Source of all values: a machine-learned model estimating the named method's output, not calculations or measurements. Some random noise has been added.

Checked the ML-estimated DFT-HSE06 binding energy (positive if they attract) (between neutral defects) for the tellurium–bismuth complex (Te_{Si}–Bi_{Si}) in Si (silicon) and got about 0.1 eV.
In the ML-estimated DFT-HSE06 description of F on Ge's site next to interstitial Fe in diamond-cubic Ge (Fd-3m), the pair binding energy (neutral pair from neutral constituents, > 0 is attractive) is about 2.6 eV.
Turning to the complex formed by substitutional vanadium and Cu in an interstitial position in elemental silicon, the ML-estimated DFT-HSE06 binding energy E<sub>b</sub> (neutral defects, positive means attraction) amounts to 1.0 eV.
What does ML-estimated DFT-HSE06 give for the binding energy of the added interstitial of a single Ge4V defect in diamond cubic Si (Fd-3m) after capturing the tantalum interstitial (remark: all defects neutral)? 2.87 eV.
Note on the defect in diamond cubic Si (Fd-3m) made by adding an extra hydrogen atom between lattice sites to a monovacancy with one C substituted in its first shell: sequential binding energy (energy with which the preformed neutral cluster holds one further neutral interstitial) with ML-estimated DFT-HSE06 is 3.5 eV.
Turning to Sc on Si's site next to Zn on Si's site in zinc-blende SiGe (F-43m, an ordered alloy), the ML-estimated DFT-HSE06 binding energy (positive if they attract) (between neutral defects) amounts to 0.36 eV.
Q: What is the ML-estimated DFT-HSE06 binding energy of the complex (neutral pair from neutral constituents, positive if bound) for the cadmium–boron complex (Cd_Si–Bᵢ) in Si-I? A: 2.38 eV.
Turning to F on a lattice site complexed with the Cr interstitial (F_Ge–Cr_i) in diamond-cubic Ge (#227), the ML-estimated DFT-HSE06 complex binding energy (neutral pair from neutral constituents, energy cost of separating the pair) amounts to 1.96 eV.
According to ML-estimated DFT-HSE06, the E_bind (neutral defects, positive = bound) for Cd on Si's site next to N on Ge's site in zinc-blende SiGe (F-43m, an ordered alloy) equals about 2.3 eV.
The table lists the ML-estimated DFT-HSE06 binding energy (positive if they attract) (between neutral defects) for a complex of a substitutional Ga atom and a substitutional Mg atom (Ga_Si–Mg_Si) in Si-I as 0.62 eV.
